Task: estimate the ML-hybrid DFT (HSE06) result for amorphous Si-Sc-O (cation ratio Si:Sc = 69:31) (remark: a learned potential made the glass).
Answer: predicted bandgap with tail states 5.63 eV

Task: estimate the ML-DFT (r2SCAN) result for Ta2Cd9Bi3 (No. 164).
Answer: shear modulus G 17.5 GPa

Q: What does ML-DFT (r2SCAN) give for B and Ta on each other's sites in TiTa2B6 (Ibam) (charge: 0)?
A: The energy cost of swapping two nearby atoms is 8.06 eV.

Task: estimate the ML-r²SCAN+rVV10 result for K2Cu3S2Br (No. 166).
Answer: shear modulus G 9.9 GPa

Q: What does ML-r²SCAN+rVV10 with HSE06 band edges give for the magnesium(0001)/potassium chloride (001) interface?
A: The Schottky barrier Φ_n is 2.51 eV.

Q: What does ML-DFT (r2SCAN) give for Ba2BiCu2NbO8 (P4/mmm)?
A: The predicted energy band gap is 0.11 eV.

Task: estimate the ML-DFT (r2SCAN) result for Os5Si4Zn (No. 47).
Answer: ω_p 6.17 eV

Q: What does ML-DFT (r2SCAN) give for the hafnium disilicide/gallium arsenide (001) interface?
A: The specific interfacial energy is 0.21 J m-2.

Task: estimate the ML-r²SCAN+rVV10 result for amorphous Ge31Sb14As11S44 (remark: a learned potential made the glass).
Answer: elastic modulus 29.8 GPa

Q: What does ML-r²SCAN+rVV10 give for Sr3Ir2Sb3 (No. 63)?
A: The ω_p is 2.78 eV.

Q: What does ML-DFT (r2SCAN) give for TaFe3W8 (No. 65)?
A: The ω_p is 3.97 eV.

Task: estimate the ML-hybrid DFT (HSE06) result for the Rb3TlNp2S6 (3 1 1) surface (No. 12) (from the bulk band edges).
Answer: valence band maximum below the vacuum level 4.48 eV

Task: estimate the ML-r²SCAN+rVV10 result for Hf(0001) on TiSi2(111) (C49 structure) (remark: this method failed a lab check).
Answer: interface separation energy 3.85 J m-2

Task: estimate the ML-DFT (r2SCAN) result for the lithium/InGaP2(001) interface.
Answer: specific interfacial energy -2.67 J m-2

Q: What does ML-HSE06+SOC give for MgSe0.875Te0.125/InP on InP(001) (remark: this method failed a lab check)?
A: The VBM of MgSe0.875Te0.125 relative to InP is -0.86 eV.

Task: estimate the ML-r²SCAN+U result for Sr2CuPaO6 (No. 12).
Answer: average electron effective mass 2.54 m_0